ML estimates for real and hypothetical materials.

ML-r2SCAN meta-GGA run on Pb5Tc2O12 (Cmcm, #63) finished: electron effective mass = 3.1 m_e
ML-r2SCAN+rVV10 run on Sr5Ta6O20 (Cm, #8) finished: electron effective mass = 0.95 m_e
ML-r2SCAN+rVV10 run on Be2CON2 (Pmn2_1, #31) finished: electron effective mass = 0.79 m_e
ML-r2SCAN meta-GGA run on P2BrF5 (Immm, #71) finished: electron effective mass = 1.25 m_e
ML-r2SCAN meta-GGA run on Fe7TeP12N12O25 (R3, #146) finished: electron effective mass = 26.4 m_e
ML-r2SCAN meta-GGA run on LiBe2AlP2Se (P6_3, #173) finished: electron effective mass = 0.44 m_e
ML-r2SCAN+U run on Sr2Ni3F10 (C2/m) finished: electron effective mass = 18.6 m_e
ML-r2SCAN meta-GGA run on Ca2TaHSO8 (Pmma) finished: electron effective mass = 2.8 m_e
ML-r2SCAN+rVV10 run on C8H12BClN4Se2Zn (P-1, #2) finished: electron effective mass = 4.5 m_e
ML-r2SCAN meta-GGA run on PrGa2O4I (P4/mmm, #123) finished: electron effective mass = 0.269 m_e
ML-r2SCAN meta-GGA run on LiCu2SbSe4 (I-42m, #121) finished: electron effective mass = 0.182 m_e
ML-r2SCAN meta-GGA run on Ca6Be3Sn2N8 (Aem2, #39) finished: electron effective mass = 0.70 m_e